{"compound": "Ga₂CoIrAl", "space_group": "#44", "method": "ML-DFT-r2SCAN", "lowest bare plasma energy over all polarisations [eV]": 2.92}
{"compound": "Ce₂U₄Al₉Se₁₂", "space_group": "#25", "method": "ML-DFT-r2SCAN", "lowest bare plasma energy over all polarisations [eV]": 0.19}